formula & symmetry & method & remark & highest phonon wavenumber at q = 0 (without LO–TO splitting) [1/cm] \\
\hline
BaNa$_2$Se$_2$S$_6$ & P$\bar{1}$ & ML-r2SCAN & without LO-TO splitting & 412 \\
YNiF5 & C2/c & ML-r2SCAN+U & without LO-TO splitting & 568 \\
LuO2 & P4/ncc & ML-r2SCAN+U & without LO-TO splitting & 878 \\
Al$_2$SiTe & I$\bar{4}$2d & ML-r2SCAN & without LO-TO splitting & 464 \\
scandium chromium fluoride ScCrF$_5$ & Cc & ML-r2SCAN+U & without LO-TO splitting & 621 \\
magnesium cobalt tin fluoride MgCo$_9$Sn$_7$F$_{48}$ & P6$_3$22 & ML-PBEsol+U & without LO-TO splitting & 644 \\
cadmium zinc oxide CdZn$_2$O$_3$ & Cc & ML-B3LYP & without LO-TO splitting & 532 \\
lead chromium sulfide PbCr$_4$S$_8$ & R$\bar{3}$m & ML-r2SCAN+rVV10 & without LO-TO splitting & 361 \\